Sc4Fe3Si10Ni3 (Cmmm, No. 65) by ML-DFT (r2SCAN) => single-crystal elastic constant C66 90.2 GPa
Zr5Pd2 (C2/c, No. 15) by ML-DFT (r2SCAN) => single-crystal elastic constant C66 29.1 GPa
Nb22H12PdGa8 (Pbcn, No. 60) by ML-r2SCAN+rVV10 => single-crystal elastic constant C66 83.0 GPa
MoPd2 (Immm) by ML-DFT (r2SCAN) => single-crystal elastic constant C66 148.5 GPa